{"compound": "Ba16Zr7SnSe32", "space_group": "Cm", "method": "ML-HSEsol", "formation energy per atom [eV/atom]": -1.94}
{"compound": "Sc2CBi", "space_group": "R-3m", "method": "ML-r²SCAN", "formation energy per atom [eV/atom]": -0.77}
{"compound": "Y7Au3", "space_group": "P63mc", "method": "ML-r²SCAN", "formation energy per atom [eV/atom]": -0.60}
{"compound": "Mg12Ti5In12N22", "space_group": "P-3m1", "method": "ML-LDA", "formation energy per atom [eV/atom]": -0.91}